Estimates from a network trained on simulations for known or invented materials (not first-principles results).

[ML-r²SCAN] largely disordered AlIn on amorphous ZrO2 (remark: a learned potential made the glass): unrelaxed W_sep = 1.6 J/m^2
[ML-r2SCANh] ordered Mg0.25Hg0.25Cd0.5S in I-42m: high-frequency dielectric constant = 5.2
[ML-HSE06 + spin-orbit coupling] junction between In0.125Al0.875As0.375Sb0.625 and In0.75Al0.25As0.5Sb0.5, pseudomorphic on GaSb(001) (remark: this method failed a lab check): VBM of In0.125Al0.875As0.375Sb0.625 relative to In0.75Al0.25As0.5Sb0.5 = -0.2 eV
[ML-r²SCAN] Ti3Mn4P4 in Immm: Drude plasma frequency = 2.3 eV
[ML-r²SCAN] amorphous 49.2P2O5-46.2SrO-4.6Y2O3 (mol%) (remark: a learned potential made the glass): static k value = 7.4
[ML-r2SCAN with HSE06 band edges] Mg3CaSiN4 in I41/a, C-for-N substitution (remark: further charges may be stable): (+1/0) defect level above the top of the valence band = 1.0 eV
[ML-r2SCAN+U] CaNi2P2O8 in P212121, (210) facet, from the bulk band edges: ionization potential = 7.4 eV
[ML-r²SCAN] MoTaS4 in Pbcm, pair of Ta_Mo and Mo_Ta antisite defects, charge: 0: energy required to interchange two atoms on nearby lattice sites = 0.3 eV